Rough figures, taken from calculations and perturbed at random

wurtzite AlN [P63mc], C on N's site next to a vacancy of Al
functional: approximate HSE06
remark: C_N–v_Al(-4) may not be converged; C_N–v_Al can rearrange into a lower defect
-3/-4 transition level relative to the CBM (downward): 1.1 eV